Rough figures, taken from calculations and perturbed at random

Formula, Case, Theory, Remark, Transition level above valence band (+6/+4) [eV]
baddeleyite-type HfO2, pair made of sulfur replacing oxygen and a copper interstitial defect (S(O)–Cu(i)), approximate HSE, S_O–Cu_i(+6) may not be converged; a level of S_O–Cu_i may be missing, 1.16